| Compound | Symmetry | Method | Remark | Electronic band gap at the r2SCAN level without SOC [eV] |
|---|---|---|---|---|
| FrHPO3F | P-1 | ML-DFT (r2SCAN) | - | 5.70 |
| Cs2HgPdF6 | I4/mmm | ML-DFT (r2SCAN) | - | 1.38 |
| KBe6Sn2As2P5 | R-3m | ML-DFT (r2SCAN) | - | 0.59 |
| NdSb3O9 | P21/m | ML-DFT (r2SCAN) | 4f levels left out | 2.44 |
| HfZn3SeO7 | Cc | ML-DFT (r2SCAN) | - | 3.35 |
| RbLa2Ti2NbO10 | P4mm | ML-DFT (r2SCAN) | - | 2.49 |
| Rb3Sr2F7 | I4/mmm | ML-DFT (r2SCAN) | - | 6.28 |
| Na4CrNiO7 | P-1 | ML-DFT (r2SCAN) | - | 1.18 |
| RaCoO3 | C2/m | ML-DFT (r2SCAN) | - | 1.01 |
| Cu2SnS3O12 | P63/mmc | ML-DFT (r2SCAN) | - | 0.71 |
| RaGa2O4 | P21/c | ML-DFT (r2SCAN) | - | 3.53 |
| Na2AlIO6 | R3 | ML-DFT (r2SCAN) | - | 3.47 |